Estimates, from a fitted model

compound | ML-estimated lattice thermal conductivity [W/(m K)]
Cu0.01Bi2Te1.4Se0.6S, 0.80
intermetallic Fe3Ru, 22
La3YSi9N16, 9
Si0.7712Ge1.1568Sb1.82Te4.64Pb0.613, 0.52
indium zinc phosphide (InZnP), 5.4
K5Sb2Au, 0.56
OCoAs, 20
KNdO2, 4.4
intermetallic AlVCo, 16
intermetallic Sm0.44Ce0.56Ni0.8Bi2.03, 1.4
iron nickel phosphide (Fe0.8Ni2.2P), 3.2
ruthenium antimonide (RuSb3), 3.8
Ca0.94Hf2.4Co1.6Bi12.07 (Im-3), 0.74
intermetallic Rb2Nb2Co3, 5.2
hafnium iridium sulfide (HfIr2S5), 12
BaSr9In3Cu2P11, 1.6
Gd6FeTe2, 2.2
ZrS0.75Se1.25, 5.0
FeSb2Se, 2.9
PPd5S (P4/mmm, No. 123), 1.6
rubidium magnesium phosphide (RbMgP), 3.0
FeMoN2, 33
europium calcium iron antimonide (Eu0.049Ca0.931Fe4Sb12.08), 1.6
BeTi(RbS)2, 2.0